Q: What does ML-r²SCAN+rVV10 with HSE06 band edges give for tetragonal Zr3GeO8(101) on top of cubic HfPdSn(110)?
A: The barrier height for holes going from Zr3GeO8 to HfPdSn is -4.07 eV.

Task: estimate the ML-r²SCAN+rVV10 with HSE06 band edges result for tetragonal PbClF(001) on top of orthorhombic Si2CN4(100).
Answer: barrier height for holes going from PbClF to Si2CN4 -0.71 eV